Estimates, from a fitted model

# ML-estimated lattice contribution to the thermal conductivity [W m⁻¹ K⁻¹]; ML-estimated volume per atom [Å³ per atom]; ML-estimated enthalpy of formation [eV/atom]; ML-estimated Vickers hardness H_V [GPa]; ML-estimated bulk modulus [GPa]
TaGeAs 10.9 16.73 -0.46 5.8 164
Bi2CaZn2 1.91 27.2 -0.40 1.6 47.2
Ca₁₂EuMg₂Te₃P₈ 1.53 25.6 -1.42 3.5 50
Fm3̄m HgCrFe₂ 6.5 14.01 0.16 3.7 119
NaSc₃SiS₇ 2.16 19.81 -1.76 4.3 66
CuS₂V 2.55 15.61 -0.84 3.4 96
Yb2Pt2In 3.19 21.2 -1.00 4.3 103
Pr₃Bi₅Rh 1.28 28.0 -0.84 2.1 71
NbNiS 5.6 14.07 -0.78 6.2 157
MnSi0.2Ti0.8N2 10.2 10.41 -1.16 12 185
Be₅In₂Sb₆ 5.8 22.4 -0.02 4.1 60
Co₀.₃₉Ni₀.₆₁Sb₃ 3.61 23.0 -0.15 4.8 91
Sm₀.₇Ce₀.₃I₃ 0.57 40.2 -1.65 0.8 19.1
Zn0.9Cd0.1Cu2GeTe4 3.11 26.8 -0.25 2.5 54
F4̄3m Nb₀.₇₂₉V₀.₀₈₁CoSb 3.38 17.65 -0.34 7.4 140
Nd₃ZrSb₅ 1.91 26.9 -1.15 4.0 71